Note: every value here is a machine-learned estimate of the named method's result; none was calculated or measured. Some random noise has been added.

Note on F in an interstitial position paired with a substitutional S impurity in Si-I: Eb for neutral pair from neutral constituents (positive means attraction) with estimated HSE06 hybrid DFT is 1.7 eV.
Note that the estimated HSE06 hybrid DFT association energy for neutral defects (positive if bound) for the complex formed by Cl in an interstitial position and a substitutional Se impurity (Cl$_\text{i}$–Se$_\text{Si}$) in Si is about 1.5 eV.
The estimated HSE06 hybrid DFT functional places the total association energy (energy released when the vacancy and all dopants come together, all species neutral) for a vacancy whose nearest neighbours include two Mg and two P in α-Ge at about 5.2 eV.
[estimated HSE06 hybrid DFT] The total binding energy (energy released on assembling the neutral cluster from isolated neutral defects) for the vacancy-centred SbSn3V cluster in Si is 4.0 eV.
Estimated HSE06 hybrid DFT | As on the Ge site adjacent to vanadium on the Ge site in zinc-blende SiGe (F-43m, ordered alloy structure) | pair binding energy (positive if bound) for neutral pair from neutral constituents | about 1.0 eV
